{"compound": "a-GaLuO3 gate dielectric on gallium nitride", "method": "ML-r2SCAN with hybrid band edges", "remark": "a learned potential made the glass; this method failed a lab check", "electron barrier [eV]": 0.92}
{"compound": "a-Ge0.8Sn0.2O2 gate dielectric on gallium nitride", "method": "ML-r2SCAN with hybrid band edges", "remark": "a learned potential made the glass; this method failed a lab check", "electron barrier [eV]": 0.11}
{"compound": "a-Al2O3 gate dielectric on Ga2AsSb", "method": "ML-r2SCAN with hybrid band edges", "remark": "a learned potential made the glass; this method failed a lab check", "electron barrier [eV]": 2.62}
{"compound": "amorphous In2O3 on Ge", "method": "ML-r2SCAN with hybrid band edges", "remark": "a learned potential made the glass; this method failed a lab check", "electron barrier [eV]": -0.86}